Estimates from a network trained on simulations for materials that may not exist (not simulated directly)

Q: What does ML-HSE06 give for a hydrogen interstitial defect in calcium indate [Fd-3m, cubic] (remark: further charges may be stable)?
A: The ε(+/0) − Ev is 3.5 eV.